Machine-learning estimates, not calculations

WSi2(110) [I4/mmm]/TiW(111) [Fd-3m] [bcc (111)] junction by ML-r2SCAN+rVV10 -> work of separation 4.61 J/m²